Formula, Symmetry, Case, Method, γ_surf [J/m^2]
Sr2Pb, P63/mmc, (11-28) surface, ML-r2SCAN, 0.57
(111)-oriented ordered Al₄Si₀.₅Ge₀.₅O₈ surface, P2₁2₁2₁, -, ML-PBEsol, 1.67